Compound	Symmetry	Functional	abs. cross section per particle volume (small sphere in water, 400–700 nm) [μm²/μm³]
Hf2Mg3ZrSi6Pt12	#38	ML-DFT (r2SCAN)	12.4
CaScInGa	#99	ML-DFT (r2SCAN)	16.1
SrPm3ZnSnPtAu5	#123	ML-DFT (r2SCAN)	24.0
Be7B3	#229	ML-DFT (r2SCAN)	29.4
Ta16B15	#63	ML-DFT (r2SCAN)	12.7
SrRuAl4	Pmma	ML-DFT (r2SCAN)	14.0
GeIrBa	P-62m	ML-DFT (r2SCAN)	17.3
Ca7Mg3In4RhAu	#166	ML-DFT (r2SCAN)	25.4
BaPt2InGa	P4/nmm	ML-DFT (r2SCAN)	26.3
La3Fe2Ag9	#71	ML-DFT (r2SCAN)	24.1
Cu5Te2Se7	#5	ML-DFT (r2SCAN)	18.4
Au4Ga	#87	ML-DFT (r2SCAN)	21.6